# Neural-network predictions for real and hypothetical materials (not simulated directly)

With ML-DFT-r2SCAN, we obtain for CsBaVTeSe3 [P21/m] an electronic permittivity by r2SCAN of 5.50. Calculations on Sr2WO4S [Pbcm] with ML-DFT-HSE06 yield an electronic permittivity of 3.91. With ML-r²SCANh, we obtain for CrH2WO7 [C2] an electronic permittivity of 3.90. Calculations on AlInSO [Cmcm] with ML-DFT-r2SCAN yield an electronic permittivity of 7.63.